# Values estimated by a neural network for possibly hypothetical materials (not calculations)

ML-r2SCAN+rVV10 with HSE06 band edges run on Se₂O₃F₂ in P1̄, #2, Se vacancy, under the most favorable growth conditions for the defect (remark: further charges may be stable) finished: formation energy for E_F in the middle of the band gap = 3.26 eV
ML-r2SCAN with HSE06 band edges run on MgSe2 in Pa-3, Cl on Se's site, in the growth that favours it most (remark: further charges may be stable) finished: formation energy for E_F in the middle of the band gap = 1.19 eV